ML estimates for known or invented materials.

We ran ML-r2SCAN meta-GGA on ordered Cs0.5Na2.5Bi [Immm, #71] and found that its density is 3.75 g/cm³.